Output of a DFT surrogate for real and hypothetical materials

1. HfTaAl (space group Imma): ML-r2SCAN compressional wave velocity 4.71 km/s